Rough figures, taken from calculations and perturbed at random

When fluorine substituting for sulfur beside substitutional chlorine on the sulfur sublattice in 2H-MoS2 in P63/mmc is calculated with approximate HSE06, the 0/-1 level, VBM-referenced is 1.43 eV. We ran approximate HSE06 on substitutional La on the Zr sublattice next to a La atom occupying a Zr site in monoclinic ZrO2 (remark: the host may rearrange around La_Zr–La_Zr(0)) and found that its location of ε(0/-2) above the valence band edge is 0.95 eV. When substitutional Fe on the Al sublattice in wurtzite AlN is calculated with approximate HSE06, the 0/-1 ionization level above the VBM is 3.49 eV. When the F_O substitutional defect next to a single Ge atom replacing Y in bixbyite Y2O3 is calculated with approximate HSE06 (remark: some electrons of F_O–Ge_Y(-4) may be the host's own; the host may rearrange around F_O–Ge_Y(-4)), the transition level above valence band (-2/-4) is 5.49 eV. When Hf on Ge's site next to Y on Ge's site in quartz-type GeO2 is calculated with approximate HSE06 (remark: Hf_Ge–Y_Ge(0) is lower with its parts further apart; Hf_Ge–Y_Ge(-1) is lower with its parts further apart), the energy of the 0/-1 transition above the valence band top is 1.97 eV. When a La atom occupying a Hf site next to W in place of one Hf atom in Hf0.5Zr0.5O2 in hafnia's polar orthorhombic form, with Hf and Zr in alternate (001) planes is calculated with approximate HSE06 (remark: some electrons of La_Hf–W_Hf(-4) may be the host's own; some electrons of La_Hf–W_Hf(-5) may be the host's own; La_Hf–W_Hf(-5) may not be converged), the -4/-5 thermodynamic level (from VBM) is 5.29 eV. When a Zn vacancy in wurtzite ZnO in P63mc is calculated with approximate HSE06, the transition level above valence band (-1/-2) is 1.23 eV. When interstitial H as a nearest neighbour of the V_B defect in hexagonal BN is calculated with approximate HSE06, the E(0/-1) − E_VBM is 1.17 eV. We ran approximate HSE06 on the nearest-neighbour configuration of the Li_Zn substitutional defect and a vacancy on the In sublattice in InGaZnO4 in P2/m (an ordered alloy) (remark: Li_Zn–v_In(-4) may not be converged; Li_Zn–v_In can rearrange into a lower defect) and found that its transition level above valence band (-3/-4) is 1.81 eV. We ran approximate HSE06 on a nearest-neighbor pair of Zn in place of one Ga atom and a N_O substitution in β-Ga2O3 (remark: the host may rearrange around N_O–Zn_Ga(+4)) and found that its transition level above valence band (+4/+3) is 0.76 eV. When the nearest-neighbour pair of a single C atom replacing O and one Ti atom in place of a host Al atom in sapphire (Al2O3) is calculated with approximate HSE06, the transition level above valence band (0/-1) is 4.36 eV. When Cd on Ga's site next to Si on Ga's site in wurtzite GaN in P63mc is calculated with approximate HSE06, the thermodynamic +1/0 level above the valence band is 0.69 eV.